## As₄Te₃Se₃ (Cm)
ML-evGW0 results
estimated VBM–CBM gap: 0.72 eV

## LaRhCN (P4/nmm)
ML-r2SCAN results
resistivity ρ at 300 K: 31.3 μΩ·cm

## Ga₁₂SbAs₂P₉ (P31m)
ML-r²SCAN and r²SCAN+rVV10 results
static dielectric constant: 12.1

## Rb₂NaTlBr₄ (P2/m)
ML-HSE06 results
estimated VBM–CBM gap: 4.30 eV

## crystalline Ta₃AlN₄ deposited on a-HfSiO₄
ML-r2SCAN results
remark: a learned potential made the glass; this method failed a lab check
effective work function: 4.32 eV

## CoPd deposited on a-ZrO₂
ML-r2SCAN results
remark: a learned potential made the glass; this method failed a lab check
effective work function: 4.68 eV

## Mg2ScZnFeCo11 (P4/mmm)
ML-r2SCAN results
Drude plasma energy ħΩ_p: 4.27 eV

## Mg₂IrCu₃(10-14) surface (R-3m)
ML-r2SCAN results
surface energy σ: 1.61 J m⁻²